Surrogate-model predictions for known or invented materials:

## cubic BaMoO3(110) on W5Si3-type V5Si3(110)
ML-r²SCAN+rVV10 results
remark: this method failed a lab check
work of separation per unit area: 2.69 J m⁻²